| formula | space group | case | functional | result |
|---|---|---|---|---|
| orthorhombic ordered Hf0.5Zr0.5O2 (010) surface | Cmmm | - | ML-DFT (r2SCAN) | energy of fluorine adsorption with the regularized-restored SCAN (r²SCAN) functional 0.85 eV |
| orthorhombic Au2 In4 Mg5 (111) surface | Pbam | - | an ML model of the study of adsorption in HSE06 (starting from r2SCAN's structures) | HSE06 adsorption energy of S -1.48 eV |
| orthorhombic Ga4 Ir5 Mg1 Pt1 Zn1 (010) surface | Imm2 | - | ML-RPBE | RPBE adsorption energy of O 0.49 eV |
| cubic In1 N7 Zr8 (100) surface | Fm-3m | - | ML-RPBE | RPBE adsorption energy of O -1.64 eV |
| YB | Fm-3m | (110) surface | ML-RPBE | adsorption energy of OOH calculated with the RPBE functional 1.43 eV |
| cubic As1 Co1 Te1 (100) surface | P213 | - | ML-RPBE | adsorption energy of OH calculated with the RPBE functional 0.43 eV |
| trigonal Au12 Ba1 Ca3 Pb2 Sn4 Sr2 (0001) surface | P3m1 | - | ML-DFT (r2SCAN) | energy of hydrogen adsorption with the regularized-restored SCAN (r²SCAN) functional -0.08 eV |
| GdZn2 | Imma | (011) surface | ML-RPBE | RPBE adsorption energy of C 2.37 eV |
| KAu3In4 | Pnma | (101) surface | ML-RPBE | RPBE adsorption energy of O 0.27 eV |
| trigonal Al6 Li1 Rh3 (10-10) surface | P-3m1 | - | ML-DFT (r2SCAN) | energy of fluorine adsorption with the regularized-restored SCAN (r²SCAN) functional -2.10 eV |
| orthorhombic Ga2 Ni1 Zn1 (021) surface | Cmcm | - | ML-RPBE | RPBE adsorption energy of C 3.32 eV |
| orthorhombic Al2 Ge3 Mg3 (101) surface | Pnma | - | an ML model of the study of adsorption in HSE06 (starting from r2SCAN's structures) | HSE06 adsorption energy of S -1.68 eV |
| tetragonal Al2 Ge1 Mg1 N4 (102) surface | I-42m | - | an ML model of the study of adsorption in HSE06 (starting from r2SCAN+rVV10's structures) | HSE06 adsorption energy of O 1.42 eV |
| orthorhombic Ga8 Hf3 Rh11 Sb1 (312) surface | Pmm2 | - | ML-RPBE | RPBE adsorption energy of Cl -1.55 eV |
| orthorhombic Al4 As4 Te9 (011) surface | C2221 | - | an ML model of the study of adsorption in HSE06+D4 (starting from r2SCAN+rVV10's structures) | adsorption energy of oxygen from HSE06 with the D4 dispersion correction 0.07 eV |
| cubic Mg3 O4 Ti1 (111) surface | Pm-3m | - | ML-DFT (r2SCAN) | energy of chlorine adsorption with the regularized-restored SCAN (r²SCAN) functional -3.15 eV |